monoclinic Ba4Na2Sr2ScC9 in C2/m; ML-r²SCAN+rVV10; formation energy: -0.14 eV/atom
orthorhombic Y2W3Al in Pmmn; ML-r²SCAN; formation energy: -0.05 eV/atom
tetragonal Fe2Co4ZnGa in P4/mmm; ML-r²SCAN; formation energy: -0.15 eV/atom
cubic Hf12MgTi6Zn2 in Pm-3m; ML-r²SCAN; formation energy: 0.02 eV/atom
orthorhombic GdO(NO3) in Cmme; ML-r²SCAN; formation energy: -1.76 eV/atom
orthorhombic K3Zr2NbTe6 in Pmmm; ML-r²SCAN+rVV10; formation energy: -1.03 eV/atom
tetragonal Ag2PdBr4 in P4/mmm; ML-r²SCAN+rVV10; formation energy: -0.38 eV/atom
Pt3Ge2 in Cmcm; ML-r²SCAN; formation energy: -0.39 eV/atom